Estimates, from a fitted model

Among its properties, Lu6Ge4S17 has an ML-estimated ε_0 of 11.
Among its properties, Cu0.96Fe0.04O has an ML-estimated ε_0 of 12.